Predictions of a model fitted to DFT for possibly hypothetical materials (not calculations):

[ML-r2SCAN on a learned potential's paths] trigonal Pd4Pt7Cu (P-3m1, #164), interstitial platinum (Pt(i)) diffusion, path: the easiest: migration barrier = 0.80 eV
[ML-r2SCAN on a learned potential's paths] CuInZrTe2S (Cmcm), In migration by the vacancy mechanism, charge: 1, path: the easiest: migration barrier = 0.68 eV
[ML-r2SCAN on a learned potential's paths] tetragonal YNO4 (I41/amd, #141), V(Y) migration, ion charge: 3, path: the easiest: migration barrier = 2.63 eV
[ML-r2SCAN+rVV10 on a learned potential's paths] monoclinic Zr2TiS6 (C2/m, #12), interstitial sulfur (S(i)) diffusion, path: the easiest: migration barrier = 0.71 eV
[ML-HSE06 on a learned potential's paths] orthorhombic Gd2W3O12 (Pba2, #32), interstitial gadolinium (Gd(i)) diffusion, ion charge: 2, path: the easiest: migration barrier = 1.31 eV
[ML-HSE06 on a learned potential's paths] Rb2HfSi3O9 (P63/m), Rb migration by the interstitial mechanism, charge: 2, path: the easiest: migration barrier = 1.10 eV
[ML-r2SCAN on a learned potential's paths] tetragonal Y4Al2N (I4/mmm, #139), V(N) migration, path: the easiest: migration barrier = 2.17 eV
[ML-r2SCAN on a learned potential's paths] cubic Yb2Mg2Zn7O12 (Fd-3m, #227), V(O) migration, ion charge: -2, path: the easiest: migration barrier = 1.11 eV
[ML-r2SCAN on a learned potential's paths] rhombohedral RbSmSe2 (R-3m, #166), V(Rb) migration, ion charge: 2, path: the easiest: migration barrier = 0.76 eV
[ML-HSE06 on a learned potential's paths] orthorhombic Bi2Se3 (Pnma, #62), V(Se) migration, ion charge: -2, path: the easiest: migration barrier = 0.67 eV
[ML-r2SCAN on a learned potential's paths] Ga3O4 (C2/m), Ga migration by the vacancy mechanism, charge: 2, path: the easiest: migration barrier = 1.17 eV
[ML-r2SCAN on a learned potential's paths] orthorhombic C4H3N3O (Pna21, #33), V(H) migration, ion charge: 3, path: the easiest: migration barrier = 0.73 eV
[ML-r2SCAN on a learned potential's paths] monoclinic LaFeSi2 (P21/m, #11), V(Si) migration, path: the easiest: migration barrier = 1.37 eV
[ML-HSE06 on a learned potential's paths] Ca5SrO6 (C2/m), Ca migration by the vacancy mechanism, charge: 2, path: the easiest: migration barrier = 1.65 eV
[ML-r2SCAN on a learned potential's paths] Nb2S (Pc), S migration by the interstitial mechanism, path: the easiest: migration barrier = 1.60 eV
[ML-r2SCAN on a learned potential's paths] orthorhombic NiFe (Pmma, #51), V(Ni) migration, path: the easiest: migration barrier = 1.09 eV